CoTi2S4 in No. 12, (110) surface plane / ML-PBEsol / E_vac − E_F 5.06 eV
SrF2 (strontium difluoride) in No. 225 / ML-PBE0 (remark: without LO-TO splitting) / ω_max(Γ) 281 cm^-1
Ca2CdTeSe2 in No. 36, interstitial selenium diffusion, path: the easiest / ML-r2SCAN+rVV10 on a learned potential's paths / migration barrier 0.43 eV
NaHo2CuSe4 in No. 63 / ML-r2SCAN / direction-averaged phonon thermal conductivity of the isotopically pure crystal at 300 K from the Boltzmann transport equation with r2SCAN 1.72 W/m-K